Machine-learning estimates, not calculations

{"compound": "F-43m AgI(110) on P-4m2 HgCdTe2(100) [zincblende (110)]", "method": "ML-r²SCAN+rVV10", "interface separation energy [J/m²]": 0.56}
{"compound": "Fm-3m AcH2(111)/Fm-3m Co2FeAl(110)", "method": "ML-r²SCAN+rVV10", "interface separation energy [J/m²]": 2.1}